Estimates, from a fitted model

For each compound: ML-estimated forbidden gap [eV]; ML-estimated enthalpy of formation ΔH_f [eV/atom]; ML-estimated compression modulus [gigapascals]
PBi(SeO4)2 is 3.85, -1.45, 44.3
Ho2HfTe0.4S4.6 is 1.42, -2.06, 80
RbVN2 is 1.57, -0.83, 73
LiVS3 is 1.04, -1.03, 32.4
EuNbZrO6 is 3.65, -3.45, 155
Cs4Ge0.2Si0.8P4Se12 is 2.06, -0.74, 13.0
Zn0.4Co0.6S is 1.29, -0.65, 70
Sr2.95Eu0.05Al2O6 is 5.53, -3.35, 126
Mg3RuO6 is 1.21, -2.24, 141